# Predictions of a model fitted to DFT for real and hypothetical materials (not simulated directly)

melt-quenched amorphous Si0.09Sb0.07S0.84 by an ML model of a learned potential => density 2.2 g/cm³
monoclinic K₂CeYSe₄ in P2/m by ML-r2SCAN+rVV10 => electron effective mass 1.9 m_e